Rough figures, taken from calculations and perturbed at random.

What does approximate PBE0 give for the binding energy (positive if they attract) (La_Hf(-1) + Ta_Hf(-4) → La_Hf–Ta_Hf(-5)) of a tantalum–lanthanum defect pair (Ta$_\text{Hf}$–La$_\text{Hf}$) in Hf1 O4 Zr1 (Pc, monoclinic, alloy in an ordered configuration) (remark: some electrons of La_Hf–Ta_Hf(-5) may be the host's own; La_Hf–Ta_Hf(-5) may not be converged; some electrons of Ta_Hf(-4) may be the host's own)? -0.04 eV.
Turning to a vacancy–vacancy defect pair (v$_\text{As}$–v$_\text{Al}$) in zincblende AlAs (remark: v_Al can rearrange into a lower defect), the approximate HSE06 binding energy (positive if they attract) (Fermi level at mid-gap) amounts to about 3.01 eV.
For a tantalum–magnesium defect pair (Ta$_\text{Hf}$–Mg$_\text{Hf}$) in o-HfO$_2$ (Pca2$_1$, orthorhombic) (remark: some electrons of Mg_Hf–Ta_Hf(-7) may be the host's own; Mg_Hf–Ta_Hf(-7) may not be converged; some electrons of Ta_Hf(-5) may be the host's own; Ta_Hf(-5) may not be converged), the binding energy (positive if they attract) (Mg_Hf(-2) + Ta_Hf(-5) → Mg_Hf–Ta_Hf(-7)) expected from approximate r2SCAN is about -1.4 eV.
Property: binding energy (positive if they attract) (Cl_S(+1) + v_S(-1) → Cl_S–v_S(0)); system: a vacancy–chlorine defect pair (v$_\text{S}$–Cl$_\text{S}$) in cubic ZnS (remark: the host may rearrange around Cl_S–v_S(0)); approximate r2SCAN value: about 1.4 eV.
The binding energy (positive if they attract) (La_Hf(-1) + Mg_Hf(+1) → La_Hf–Mg_Hf(0)) for a magnesium–lanthanum defect pair (Mg$_\text{Hf}$–La$_\text{Hf}$) in Hf1 O2 (Pca2$_1$, orthorhombic) (remark: the host may rearrange around Mg_Hf(+1)), according to approximate r2SCAN, is about 1.4 eV.
Question: For O on As's site next to interstitial H in zinc-blende AlAs (F-43m), what is the binding energy (positive if they attract) (O_As(+1) + H_i(+1) → O_As–H_i(+2)) in approximate r2SCAN? Answer: about 0.35 eV.
The approximate r2SCAN functional places the binding energy (positive if they attract) (F_O(-1) + N_O(-1) → F_O–N_O(-2)) for a nitrogen–fluorine defect pair (N$_\text{O}$–F$_\text{O}$) in low quartz (SiO$_2$) at about -0.9 eV.
Our approximate HSE06 estimate of the binding energy (positive if they attract) (Sn_Si(0) + v_Si(+1) → Sn_Si–v_Si(+1)) for a vacancy–tin defect pair (v$_\text{Si}$–Sn$_\text{Si}$) in c-Si is 1.5 eV.
Going by approximate PBE0, the binding energy (positive if they attract) (C_O(0) + Mg_Al(-1) → C_O–Mg_Al(-1)) for C on O's site next to Mg on Al's site in α-Al2O3 (R-3c) should be 0.4 eV.
In this work, the binding energy (positive if they attract) (Y_Al(0) + N_i(+2) → Y_Al–N_i(+2)) for Y on Al's site next to interstitial N in wurtzite AlN (P63mc) at the approximate HSE06 level is 0.0 eV.
The table lists the approximate PBE0 binding energy (positive if they attract) (Si_Al(+1) + H_i(+1) → Si_Al–H_i(+2)) for Si on Al's site next to interstitial H in theta-Al2O3 (C2/m) as about -0.8 eV.
We consider F on O's site next to N on O's site in α-Al2O3 (R-3c), for which the approximate PBE0 binding energy (positive if they attract) (F_O(-1) + N_O(-1) → F_O–N_O(-2)) is about -0.2 eV.
Entry for a nitrogen–arsenic defect pair (N$_\text{O}$–As$_\text{Ge}$) in rutile GeO$_2$: approximate HSE06 binding energy (positive if they attract) (Fermi level at mid-gap) = about 0.89 eV.
Approximate PBE0 predicts the binding energy (positive if they attract) (N_O(+1) + Si_Hf(0) → N_O–Si_Hf(+1)) for a silicon–nitrogen defect pair (Si$_\text{Hf}$–N$_\text{O}$) in zircon-type HfSiO$_4$ to be 1.75 eV.
Note on a carbon–carbon defect pair (C$_\text{S}$–C$_\text{S}$) in tungstenite (WS$_2$) (P6$_3$/mmc, hexagonal): binding energy (positive if they attract) (C_S(0) + C_S(0) → C_S–C_S(0)) with approximate r2SCAN is 0.7 eV.
With approximate HSE06, the binding energy (positive if they attract) (Fermi level at the conduction band's bottom) for a sodium–germanium defect pair (Na$_\text{i}$–Ge$_\text{Si}$) in diamond cubic Si is about -0.03 eV.
The value we adopt for the approximate HSE06 binding energy (positive if they attract) (Fermi level at the valence band's top) of an yttrium–nitrogen defect pair (Y$_\text{Hf}$–N$_\text{O}$) in zircon-type HfSiO$_4$ (remark: N_O–Y_Hf(+4) may not be converged; the host may rearrange around N_O–Y_Hf(+4); N_O(+5) may not be converged; the host may rearrange around N_O(+5)) is about 1.28 eV.
Evaluating the binding energy (positive if they attract) (Ge_Al(-1) + Si_Al(+1) → Ge_Al–Si_Al(0)) for Ge on Al's site next to Si on Al's site in alpha-Al2O3 (R-3c) with approximate HSE06 gives 0.03 eV.
